Estimates, from a fitted model

Table. ML-estimated lattice constant c [angstroms].
Hf4Fe4Ge7 [I4/mmm, tetragonal]: 6.21
Mn2IrSi [I-4m2, tetragonal]: 6.10
LiCoGaCl6 [P42/mnm, tetragonal]: 11.52
SmLa2BrO4 [P4/mmm, tetragonal]: 10.93
Y2SeO2 [I4/mmm]: 8.06
ScTi6O5 [R-3m]: 12.62
CaCo1.89Fe0.11As2 [I4/mmm, tetragonal]: 10.73
Ag0.44Li0.56TaO3 [R3c, rhombohedral]: 16.62
Sn2H6Se0.8S0.2 [P43212, tetragonal]: 9.43
TbP2C2 [P4/mbm, tetragonal]: 6.85
NaSmF4 [I41/a, tetragonal]: 10.10
GdZn2Si2 [I4/mmm]: 9.10
CeAsPt4 [P6/mmm, hexagonal]: 5.43
LiYCl4 [I41/a, tetragonal]: 11.41
Sc2Fe3Si4 [P41212, tetragonal]: 6.32
LuH6P2NO6 [P63mc]: 8.78
Tl3NiBr5 [P41, tetragonal]: 8.06
LaAl0.1Hf4.9 [P6/mmm, hexagonal]: 5.46
GaPdCu [P63/mmc, hexagonal]: 6.99
Sr2TaH3O6 [P-62m, hexagonal]: 5.55
Bi3BWO9 [P63, hexagonal]: 6.14
GdNb6P6 [P6/mmm, hexagonal]: 7.51
Zn3Te2Fe2Bi2 [I4/mmm, tetragonal]: 14.39
GaPtSi [P-62c, hexagonal]: 6.65
Ho26Al9Ru8 [P4/mbm]: 9.34